monolayer TiS3 on AuAl2(111) was studied in ML-r2SCAN+rVV10 with HSE06 band edges (remark: this method failed a lab check), where its electron barrier equals 0.13 eV.
PbGe5O12 (#162) was studied in ML-DD-RSH-CAM with spin-orbit coupling, where its predicted band gap equals 3.43 eV.
Ca4Al6O12S (#217) was studied in ML-PBE0, where its predicted band gap equals 5.77 eV.
Within ML-r2SCAN+rVV10, SrCaH8S6 (#99) is found to have a predicted band gap of 3.72 eV.
Within ML-r2SCAN+rVV10, KSbBr4 (#15) is found to have a hole mass of 2.59 m_e.
Within ML-PBE0, BaYTiBO6 (#2) is found to have a static dielectric constant of 17.3.
Within ML-GGA-PBEsol, LiYPd2Sb2 (#164) is found to have a resistivity at 300 K of 31.8 μΩ cm.
Ca2MgPt3Ge4 (#115) was studied in ML-r²SCAN, where its plasma frequency equals 5.00 eV.
Within ML-r2SCAN+rVV10, the neutral Cd vacancy in SrCdP2 (#62) (Cd-rich growth conditions) is found to have a formation energy of 1.49 eV.
Within ML-r2SCAN with HSE06 band edges, ZrPt3 on top of diamond(001) (remark: this method failed a lab check) is found to have an electron barrier of 4.37 eV.
Within ML-r²SCAN, CsZnScS3 (#63) is found to have a bulk modulus of 33.4 GPa.
Ba6PdZr (#163) was studied in ML-r²SCAN, where its bulk modulus equals 12.0 GPa.